compound	symmetry	case	functional	remark	result
hexagonal Ca2PdSi3	P6/mmm, hexagonal	-	ML-DFT (r2SCAN)	-	Young's modulus 123 GPa
monoclinic PH4In4IBr4	Cm, monoclinic	-	ML-r2SCAN+rVV10	-	density 4.42 g/cm³
monoclinic Mg2CdS3	Cc, monoclinic	S vacancy (V_S)	ML-DD-RSH-CAM	further charges may be stable	transition level below conduction band (0/-1) 0.20 eV
orthorhombic Tl3Sn2GeP3S12	Pna21, orthorhombic	-	ML-r2SCAN+rVV10 and r2SCAN	-	hole polaron binding 61 meV